Machine-learning estimates, not calculations

α-CaF₂, Lu atom occupying a Ca lattice site next to the Na interstitial by surrogate HSE06 (remark: shallow levels aren't counted) => charge-state transition level (0/2+) referenced to the VBM 8.13 eV
InGaZnO₄ (No. 10), As atom occupying an O lattice site next to a Nb atom occupying a Zn lattice site, ordered alloy phase by ML-HSE06 (remark: shallow levels aren't counted) => charge-state transition level (+/2+) referenced to the VBM 2.46 eV
polar orthorhombic HfO₂, diffusion of interstitial Pd, q = 0 by surrogate r2SCAN => migration barrier 1.12 eV
zinc-blende AlAs, P atom occupying an As lattice site next to a Si atom occupying an Al lattice site by ML-estimated HSE06 => pairing energy (energy cost of separating the pair) for (P(As)-Si(Al))⁺ from P(As)⁰ + Si(Al)⁺ 0.02 eV
rhombohedral LaAlO₃ (No. 167), Mg atom occupying a La lattice site next to a Sn atom occupying an Al lattice site by surrogate HSE06 => pairing energy (energy cost of separating the pair) for (Mg(La)-Sn(Al))⁺ from Mg(La)⁰ + Sn(Al)⁺ 0.22 eV
BAs (F-43m), Au migration by the interstitial mechanism, zinc-blende, charge +1 by ML-predicted HSE06 => migration barrier 1.17 eV
cubic Sc₂O₃ (No. 206), Sb atom occupying a Sc lattice site next to an Y atom occupying a Sc lattice site by ML-HSE06 => pairing energy (energy cost of separating the pair) for (Sb(Sc)-Y(Sc))²⁺ from Sb(Sc)²⁺ + Y(Sc)⁰ 0.12 eV
bulk 2H-WSe₂, diffusion of interstitial Zr, q = +4 by surrogate HSE06 => migration barrier 1.69 eV
monoclinic ZrO₂, Ge atom occupying a Zr lattice site next to an In atom occupying a Zr lattice site by ML-predicted HSE06 (remark: shallow levels aren't counted) => charge-state transition level (0/+) referenced to the VBM 0.53 eV
MgO (No. 225), B atom occupying a Mg lattice site next to a Re atom occupying a Mg lattice site by surrogate HSE06 (remark: shallow levels aren't counted) => charge-state transition level (+/2+) referenced to the VBM 4.37 eV
zircon-type ZrSiO₄, diffusion of O-site C via O vacancies, q = -2 by ML-HSE06 => migration barrier 3.99 eV
4H-SiC (P63mc), Ca on Si's site next to Zn on Si's site by ML-predicted HSE06 => pairing energy (energy cost of separating the pair) for (Ca(Si)-Zn(Si))⁻ from Ca(Si)⁰ + Zn(Si)⁻ 0.66 eV
cubic InP (No. 216), As atom occupying an In lattice site next to a Ge atom occupying an In lattice site by surrogate HSE06 => pairing energy (energy cost of separating the pair) for neutral pair from neutral constituents 0.13 eV
bixbyite In₂O₃, N atom occupying an O lattice site next to the Cl interstitial by estimated HSE06 (remark: shallow levels aren't counted) => charge-state transition level (3+/4+) under the CBM 1.88 eV
beta-Si3N4 (P63/m), Ca on Si's site next to Sn on Si's site by estimated HSE06 => pairing energy (energy cost of separating the pair) for E_F = E_v + E_g/2 -0.06 eV
zinc-blende CdTe, Ge atom occupying a Cd lattice site next to a vacant Cd site by ML-estimated HSE06 => pairing energy (energy cost of separating the pair) for (Ge(Cd)-Va(Cd))²⁺ from Ge(Cd)²⁺ + Va(Cd)⁰ 0.34 eV
zinc-blende Si₀.₅Ge₀.₅, vacant Si site next to a Ge self-interstitial, ordered alloy phase by surrogate HSE06 => pairing energy (energy cost of separating the pair) for (Va(Si)-Geᵢ)⁺ from Va(Si)⁻ + Geᵢ²⁺ 2.74 eV
zinc-blende GaSb, diffusion of interstitial Cu, q = 0 by surrogate r2SCAN => migration barrier 0.25 eV
SnO (P4/nmm), S migration by the vacancy mechanism, tetragonal, on O's site, paired with a vacancy of O, charge 0 by ML-r2SCAN => migration barrier 1.86 eV
zinc-blende GaAs (F-43m), Ga on As's site next to Mg on Ga's site by estimated HSE06 => pairing energy (energy cost of separating the pair) for (Ga(As)-Mg(Ga))⁻ from Ga(As)⁰ + Mg(Ga)⁻ 0.36 eV
h-BN (No. 194), vacant B site next to the Mn interstitial by ML-predicted HSE06 => pairing energy (energy cost of separating the pair) for (Va(B)-Mnᵢ)⁰ from Va(B)⁻ + Mnᵢ⁺ 5.7 eV
ordered Hf₀.₅Zr₀.₅O₂ (No. 7), Ta atom occupying a Hf lattice site next to the F interstitial, ordered alloy phase by surrogate HSE06 => pairing energy (energy cost of separating the pair) for (Ta(Hf)-Fᵢ)⁰ from Ta(Hf)⁺ + Fᵢ⁻ 0.24 eV
beta-Ga2O3 (C2/m), Ca on Ga's site next to Y on Ga's site by estimated HSE06 (remark: shallow levels aren't counted) => charge-state transition level (0/+) under the CBM 3.63 eV
ZnTe (No. 216), Nb atom occupying a Zn lattice site next to the vanadium interstitial by surrogate HSE06 => pairing energy (energy cost of separating the pair) for (Nb(Zn)-vanadiumᵢ)⁰ from Nb(Zn)⁰ + vanadiumᵢ⁰ 0.96 eV
bulk 2H-WS₂, diffusion of interstitial P, q = +3 by ML-estimated HSE06 => migration barrier 1.4 eV
wurtzite GaN, diffusion of interstitial Cd, q = +2 by ML-r2SCAN => migration barrier 0.78 eV
theta-Al₂O₃, Sn atom occupying an Al lattice site next to the Cr interstitial by surrogate HSE06 => pairing energy (energy cost of separating the pair) for (Sn(Al)-Crᵢ)⁰ from Sn(Al)⁰ + Crᵢ⁰ 1.22 eV
C (Fd-3m), Si on C's site next to interstitial Na by surrogate HSE06 => pairing energy (energy cost of separating the pair) for (Si(C)-Naᵢ)⁺ from Si(C)⁰ + Naᵢ⁺ -0.18 eV
zinc-blende ZnSe, diffusion of interstitial Ge, q = +1 by surrogate r2SCAN => migration barrier 0.61 eV
diamond-cubic Ge, substitutional Ga atom next to a substitutional Zn atom by ML-estimated HSE06 => pairing energy (energy cost of separating the pair) for (Ga(Ge)-Zn(Ge))²⁻ from Ga(Ge)⁻ + Zn(Ge)²⁻ + h⁺ -0.38 eV
anatase TiO₂ (No. 141), Co interstitial next to the Na interstitial by ML-predicted HSE06 => pairing energy (energy cost of separating the pair) for (Coᵢ-Naᵢ)⁴⁺ from Coᵢ³⁺ + Naᵢ⁺ -0.16 eV
α-quartz SiO₂ (No. 154), P atom occupying an O lattice site next to the H interstitial by ML-predicted HSE06 (remark: shallow levels aren't counted) => charge-state transition level (+/2+) under the CBM 6.39 eV